At the ML-HSE06 level, tetragonal NbNaRb2O4 (space group I-4) shows an estimated band gap Eg of 5.5 eV.